Rough figures, taken from calculations and perturbed at random.

Here the transition level above valence band (+2/0) for a phosphorus–nitrogen defect pair (P<sub>Si</sub>–N<sub>C</sub>) in 4H-SiC (P6<sub>3</sub>mc) is given by approximate HSE as 2.0 eV.
Approximate PBE0 predicts the transition level above valence band (+1/-1) for an oxygen–zirconium defect pair (O<sub>i</sub>–Zr<sub>In</sub>) in bixbyite In<sub>2</sub>O<sub>3</sub> (Ia-3) to be about 2.75 eV.
The approximate HSE value of the transition level above valence band (0/-1) for a tantalum–fluorine defect pair (Ta<sub>Mo</sub>–F<sub>S</sub>) in 2H-MoS<sub>2</sub> (P6<sub>3</sub>/mmc) is 1.0 eV.
The table lists the approximate HSE transition level above valence band (+2/0) for a vacancy–aluminum defect pair (V<sub>O</sub>–Al<sub>Ga</sub>) in InGaZnO<sub>4</sub> (P2/m, an ordered alloy) as about 2.36 eV.
Estimated transition level above valence band (+1/0) for a tin–germanium defect pair (Sn<sub>C</sub>–Ge<sub>C</sub>) in C (Fd-3m) (remark: Ge_C–Sn_C(+1) may not be converged; Ge_C–Sn_C(0) may not be converged) (approximate HSE): about 1.5 eV.
[approximate r²SCAN] The transition level above valence band (-1/-2) for a magnesium–magnesium defect pair (Mg<sub>Ga</sub>–Mg<sub>Ga</sub>) in zincblende GaP is 0.67 eV.
The approximate r²SCAN result for the transition level above valence band (-1/-2) of a hafnium–carbon defect pair (Hf<sub>Si</sub>–C<sub>N</sub>) in beta-Si<sub>3</sub>N<sub>4</sub> (remark: some electrons of C_N–Hf_Si(-2) may be the host's own) is about 4.23 eV.
In the case of a magnesium–lanthanum defect pair (Mg<sub>Hf</sub>–La<sub>Hf</sub>) in ordered Hf<sub>0.5</sub>Zr<sub>0.5</sub>O<sub>2</sub> (Pc, an ordered alloy) (remark: the host may rearrange around La_Hf–Mg_Hf(+2); the host may rearrange around La_Hf–Mg_Hf(+1)), the transition level above valence band (+2/+1) from approximate HSE is about -0.01 eV.
In the approximate r²SCAN description of magnesium incorporated on the germanium sublattice in hexagonal GeO<sub>2</sub> (remark: the host may rearrange around Mg_Ge(0)), the transition level above valence band (0/-1) is 1.33 eV.
In approximate HSE, the transition level above valence band (+1/0) associated with a zinc–gallium defect pair (Zn<sub>Ga</sub>–Ga<sub>Zn</sub>) in InGaZnO<sub>4</sub> (P2/m, an ordered alloy) is about 0.28 eV.
Modelling a tantalum–germanium defect pair (Ta<sub>Zr</sub>–Ge<sub>Zr</sub>) in m-ZrO<sub>2</sub> with approximate r²SCAN, one finds that the transition level above valence band (+1/-1) is 3.1 eV.
